Estimates for ideal, clean interfaces

According to estimated r2SCAN+rVV10, Pm-3n Nb3Sn(110) on Pm-3m LaAlO3(110) (remark: this method failed a lab check: work of separation) has a work of separation of 2.22 J/m2.